Surrogate-model predictions

With ML-estimated r²SCAN+rVV10, we obtain for Fm-3m YSb(100) on P-6m2 NbN(10-11) a work of separation per unit area of 2 J m⁻².
With ML-estimated r²SCAN+rVV10, we obtain for P21/c MoO2(10-1) on I4/mcm Ta5Si3(110) a work of separation per unit area of 3.2 J m⁻².
Calculations on FeRh(110) [Pm$\bar{3}$m] grown on LuMg(110) [Pm$\bar{3}$m] with ML-estimated r²SCAN+rVV10 yield a work of separation per unit area of 3.2 J m⁻².
With ML-estimated r²SCAN+rVV10, we obtain for TiSi(001) [Pnma] grown on NiGe(001) [Pnma] a work of separation per unit area of 2.4 J m⁻².
With ML-estimated r²SCAN+rVV10, we obtain for W(110) [Pm$\bar{3}$n] grown on ZrB$_{12}$(110) [Fm$\bar{3}$m] a work of separation per unit area of 5.6 J m⁻².
Calculations on La$_{2}$Hf$_{2}$O$_{7}$(110) [Fd$\bar{3}$m] grown on GaN(110) [F$\bar{4}$3m] with ML-estimated r²SCAN+rVV10 yield a work of separation per unit area of 1 J m⁻².
With ML-estimated r²SCAN+rVV10, we obtain for ScGe(010) [Cmcm] grown on Zr(0001) [P6$_{3}$/mmc] a work of separation per unit area of 2.7 J m⁻².
Calculations on HfTe$_{2}$(0001) [P$\bar{3}$m1] grown on TeO$_{2}$(100) [P4$_{1}$2$_{1}$2] with ML-estimated r²SCAN+rVV10 (remark: this method failed a lab check: work of separation) yield a work of separation per unit area of 0.2 J m⁻².
Calculations on HfSiS(001) [P4/nmm] grown on V$_{3}$Ge(100) [Pm$\bar{3}$n] with ML-estimated r²SCAN+rVV10 yield a work of separation per unit area of 1.9 J m⁻².
Calculations on P4/nmm NdOBr(001) on P4/nmm ThOTe(001) with ML-estimated r²SCAN+rVV10 yield a work of separation per unit area of 0.4 J m⁻².
With ML-estimated r²SCAN+rVV10, we obtain for Fm-3m Co2MnAl(100) on I41/a BaWO4(001) (remark: this method failed a lab check: work of separation) a work of separation per unit area of 1.3 J m⁻².
Calculations on ThP(100) [Fm$\bar{3}$m] grown on YB$_{4}$(100) [P4/mbm] with ML-estimated r²SCAN+rVV10 yield a work of separation per unit area of 1.8 J m⁻².